Machine-learning estimates, not calculations

zinc-blende Si$_{0.5}$Ge$_{0.5}$ in F-43m, no. 216, pair made of silicon-site magnesium and a vacancy on the silicon sublattice, atomically ordered alloy by ML-predicted hybrid DFT (HSE06) (remark: shallow levels aren't counted) => double acceptor level (2−/1−) above E$_{v}$ 0.7 eV
A-type La$_{2}$O$_{3}$, pair made of lanthanum-site arsenic and copper in an interstitial position by ML-estimated hybrid DFT (HSE06) (remark: shallow levels aren't counted) => transition level (4−/3−) above E$_{v}$ 5.04 eV
beta-Si$_{3}$N$_{4}$ in P6$_{3}$/m, no. 176, pair made of sodium in an interstitial position and oxygen in an interstitial position by ML-estimated hybrid DFT (HSE06) (remark: shallow levels aren't counted) => transition level (1−/1+) above E$_{v}$ 1.73 eV
hafnon (HfSiO$_{4}$), pair made of hafnium-site aluminum and a vacancy on the oxygen sublattice by ML-predicted hybrid DFT (HSE06) (remark: shallow levels aren't counted) => double donor level (1+/2+) above E$_{v}$ 0.2 eV
alpha-Al$_{2}$O$_{3}$ in R-3c, no. 167, pair made of oxygen-site iodine and aluminum-site molybdenum by estimated hybrid DFT (HSE06) (remark: shallow levels aren't counted) => triple donor level (2+/3+) above E$_{v}$ 2.16 eV
fluorite CeO$_{2}$, pair made of cerium-site magnesium and cerium-site magnesium by ML-hybrid DFT (HSE06) (remark: shallow levels aren't counted) => donor level (0/1+) above E$_{v}$ 0.63 eV
monoclinic HfO$_{2}$ in P2$_{1}$/c, no. 14, pair made of hafnium-site barium and oxygen-site selenium by ML-predicted hybrid DFT (HSE06) (remark: shallow levels aren't counted) => transition level (2+/4+) above E$_{v}$ 1.37 eV
beta-Ga$_{2}$O$_{3}$ in C2/m, no. 12, pair made of gallium-site sodium and a vacancy on the gallium sublattice by ML-predicted hybrid DFT (HSE06) (remark: shallow levels aren't counted) => double donor level (1+/2+) above E$_{v}$ 0.44 eV
GaP, pair made of gallium-site calcium and gallium on the phosphorus site by ML-estimated hybrid DFT (HSE06) (remark: shallow levels aren't counted) => double donor level (1+/2+) above E$_{v}$ 0.17 eV
tetragonal GeO$_{2}$, pair made of oxygen-site nitrogen and carbon in an interstitial position by ML-predicted hybrid DFT (HSE06) (remark: shallow levels aren't counted) => donor level (0/1+) above E$_{v}$ 3.12 eV
baddeleyite (ZrO$_{2}$), pair made of zirconium-site zinc and nitrogen in an interstitial position by surrogate hybrid DFT (HSE06) (remark: shallow levels aren't counted) => acceptor level (1−/0) above E$_{v}$ 2.67 eV
ordered Hf$_{0.5}$Zr$_{0.5}$O$_{2}$ in Pc, no. 7, pair made of hafnium-site silver and zirconium-site carbon, atomically ordered alloy by ML-predicted hybrid DFT (HSE06) (remark: shallow levels aren't counted) => donor level (0/1+) above E$_{v}$ 0.85 eV